Estimated by a model fitted to DFT

We ran ML-HSE06 on a complex of a P_O substitution and Ti in place of one Ge atom in rutile GeO2 (remark: shallow levels aren't counted) and found that its E_C − ε(+6/+5) is 3.61 eV.